amorphous Si64P20Ni16 oxide by ML-r²SCAN+rVV10 (remark: a learned potential made the glass) → formation energy per atom -2.71 eV per atom